| compound | symmetry | functional | result |
|---|---|---|---|
| RbAlO2 | Pbca | ML-r2SCAN | predicted bandgap 4.75 eV |
| TaB on Si(001), with segregated Te | - | ML-r2SCAN | specific interface energy γ_i 1.98 J/m2 |
| Tm/AlSb(001) contact | - | ML-r2SCAN | specific interface energy γ_i -1.59 J/m2 |
| TiNbFe2CoSi | Cmc21 | ML-r2SCAN | predicted bandgap 0.00 eV |